All results below come from a machine-learned surrogate that estimates what the named method would give; none is a calculation or measurement. Some random noise has been added.

Turning to a pair of adjacent defects in bulk 2H-MoS2 comprising interstitial Zr and the Te-on-S substitution, the ML-predicted HSE06 defect-pair binding energy (all species neutral, positive for attraction) amounts to 0.0 eV.
ML-predicted HSE06 puts the neutral-pair binding energy (positive when the pair is more stable than its separate neutral parts) for a complex of one Mg atom in place of a host Ce atom and Si occupying one O site at nearest-neighbour separation in CeO2 at 2.79 eV.
Next is the Na_i defect at the buried interface of Sc3Si5-covered Ge(001) (remark: an idealized interface), where ML-predicted r2SCAN puts the segregation energy (final minus initial energy as the dopant leaves the semiconductor interior for the best interface site) at about -1.4 eV.
The ML-predicted r2SCAN data give the impurity-modified work of separation for Pd(001) deposited over Cl at 3/4 monolayer coverage on rutile-type IrO2(110) (remark: not checked against measurements) as 0.9 J/m2.
ML-predicted HSE06 | Ti at an interstitial site as a nearest neighbour of one Sc atom in place of a host In atom in InGaAs2 | binding energy (energy released when two neutral defects form a neutral pair) | 0.60 eV
The ML-predicted r2SCAN+rVV10 data give the relaxed film-substrate work of separation for Ga(010) on MgF2(100) (rutile structure) with C at a coverage of 1.09 ML between them (remark: this method failed a lab check: a work of adhesion's change between two substrates) as about 0.5 J/m².
The table lists the ML-predicted HSE06 pair dissociation energy (energy needed to split the neutral pair into isolated neutral defects) for the Cr_i defect and a single Cr interstitial in adjacent positions in the HfO2 (Pca21) lattice as about 1.49 eV.
The ML-predicted HSE06 number for the binding energy (energy released when two neutral defects form a neutral pair) of substitutional Sb on the O site directly beside one Ni atom in an interstitial position in hexagonal La2O3 is about 3.65 eV.
Here the segregation energy (negative when the best interface site is more stable than a site inside the semiconductor) for one Ta atom in an interstitial position in the interfacial region of Re/SiGe(001) (remark: an idealized interface) is given by ML-predicted r2SCAN as -2.80 eV.
The ML-predicted HSE06 defect-pair binding energy (all species neutral, positive for attraction) for the first-neighbour pair formed by the Ta-on-Ge substitution and one Au atom in an interstitial position in SiGe is about 2.8 eV.
When the first-neighbour pair formed by the O interstitial and Ti at an interstitial site in quartz-type GeO2 is treated with ML-predicted HSE06, the binding energy (separated minus paired, all defects neutral) is 4.5 eV.
The ML-predicted HSE06 prediction for the pair binding energy of a single vanadium adatom directly beside Hf substituting for Mo in monolayer MoSe2 (remark: all defects neutral) is 1.74 eV.
Evaluating the neutral complex binding energy for silicon with Sc occupying one Si site sitting right next to the Au_Si substitutional defect with ML-predicted HSE06 gives 1.23 eV.
